Pb7Bi4Te11O2 in P6_3/m (temperature: 300) was studied in ML-r²SCAN+rVV10, where its direction-averaged phonon thermal conductivity of the isotopically pure crystal at 300 K from the Boltzmann transport equation with r2SCAN equals 0.46 W m⁻¹ K⁻¹.

Ge21As25Se54 glass was studied in ML-r²SCAN+rVV10 (remark: a learned potential made the glass), where its mass density equals 4.36 g/cc.

Ba2Sr(BO3)2 in R-3m was studied in ML-r2SCAN meta-GGA, where its bulk elastic modulus equals 79 GPa.

Within ML-r²SCAN+rVV10, the (110) facet of Ti2FePtSb2 in I-42d is found to have an ionisation energy of 4.40 eV.

crystalline YW in contact with amorphous alumina was studied in ML-r2SCAN meta-GGA (remark: a learned potential made the glass; this method failed a lab check), where its eWF equals 3.35 eV.

monolayer HfS2 on TiSe2 was studied in ML-r²SCAN+rVV10 with HSE06 band edges (remark: this method failed a lab check), where its electron injection barrier equals 0.58 eV.

Within an ML model of a dielectric-dependent hybrid + spin-orbit coupling, SrHf0.75Sn0.25O3/BiSc0.25Lu0.75O3 on NdScO3(001) (remark: this method failed a lab check) is found to have a valence band lineup (first layer measured from the second layer) of -1.51 eV.

Within ML-r²SCAN+rVV10, niobium carbide (001) covered by antimony(0001) (remark: this method failed a lab check) is found to have an interfacial cleavage energy of 0.69 J/m².